Approximate values from a learned model for known or invented materials:

ML-r2SCAN+rVV10 run on La2Zr2O7(110) [Fd-3m]/BaSnO3(110) [Pm-3m] finished: shortest interatomic distance across the interface = 2.04 Å
ML-r2SCAN+rVV10 run on Ta2Ni(101) [I4/mcm]/InSe(0001) [P6_3/mmc] finished: shortest interatomic distance across the interface = 2.41 Å
ML-r2SCAN+rVV10 run on Cu(100) [Fm-3m]/IrF3(10-11) [R-3c] finished: shortest interatomic distance across the interface = 2.02 Å
ML-r2SCAN+rVV10 run on NaI(110) [Fm-3m]/SnTe(110) [Fm-3m] finished: shortest interatomic distance across the interface = 3.19 Å
ML-r2SCAN+rVV10 run on MgBr2(0001) [P-3m1]/Cu(111) [Fm-3m], lattice match 4 finished: shortest interatomic distance across the interface = 3.16 Å
ML-r2SCAN+rVV10 run on MgTe(10-10) [P6_3mc]/Li2S(111) [Fm-3m] finished: shortest interatomic distance across the interface = 2.56 Å
ML-r2SCAN+rVV10 run on Sn(110) [I4_1/amd]/Al4SiC4(10-10) [P6_3mc] finished: shortest interatomic distance across the interface = 2.23 Å
ML-r2SCAN+rVV10 run on SiO2(110) [I-42d]/SnO(001) [P4/nmm] finished: shortest interatomic distance across the interface = 2.21 Å
ML-r2SCAN+rVV10 run on Fm-3m NiSi2(111) on Cmmm Nb5B6(010) finished: shortest interatomic distance across the interface = 2.39 Å
ML-r2SCAN+rVV10 run on Pt2Si(101) [I4/mmm]/MnTe(11-20) [P6_3/mmc] finished: shortest interatomic distance across the interface = 2.58 Å
ML-r2SCAN+rVV10 run on HfO2(110) [Fm-3m]/RbHoSe2(10-14) [R-3m] finished: shortest interatomic distance across the interface = 2.16 Å
ML-r2SCAN+rVV10 run on P-31c Ti3O(0001) on I4/mmm Ba2ZnN2(110), fit 2 finished: shortest interatomic distance across the interface = 1.94 Å
ML-r2SCAN+rVV10 run on Sr3As4(110) [Fdd2]/LaGaO3(100) [Pnma] finished: shortest interatomic distance across the interface = 2.41 Å
ML-r2SCAN+rVV10 run on InSe(0001) [P6_3/mmc]/CaPdF6(01-12) [R-3] finished: shortest interatomic distance across the interface = 2.78 Å
ML-r2SCAN+rVV10 run on SrTiO3(100) [Pm-3m]/BaAg5(10-10) [P6/mmm] finished: shortest interatomic distance across the interface = 2.48 Å
ML-r2SCAN+rVV10 run on PrScO3(100) [Pnma]/ZrSe3(001) [P2_1/m] finished: shortest interatomic distance across the interface = 3.08 Å
ML-r2SCAN+rVV10 run on HgCdO2(100) [C2/m]/InSe(0001) [P6_3/mmc] finished: shortest interatomic distance across the interface = 3.03 Å
ML-r2SCAN+rVV10 run on Pm-3m PrCd(110) on P42/mnm TiO2(100) finished: shortest interatomic distance across the interface = 2.28 Å
ML-r2SCAN+rVV10 run on Pt2Si(101) [I4/mmm]/Ga2O3(10-11) [R-3c] finished: shortest interatomic distance across the interface = 1.94 Å
ML-r2SCAN+rVV10 run on Cu6Sn5(110) [C2/c]/BaSnO3(110) [Pm-3m] finished: shortest interatomic distance across the interface = 1.90 Å
ML-r2SCAN+rVV10 run on Fe(100) [Im-3m]/WO3(001) [P4/nmm] finished: shortest interatomic distance across the interface = 1.96 Å
ML-r2SCAN+rVV10 run on Pm-3m Ni3Si(110) on Im-3m W(110) finished: shortest interatomic distance across the interface = 2.39 Å
ML-r2SCAN+rVV10 run on ZrGeO4(112) [I4_1/a]/Ga2AsP(001) [P-4m2] [zincblende (100)] finished: shortest interatomic distance across the interface = 1.88 Å
ML-r2SCAN+rVV10 run on R-3c GaF3(10-14) on 4H SiC(0001)A, fit 3 finished: shortest interatomic distance across the interface = 1.70 Å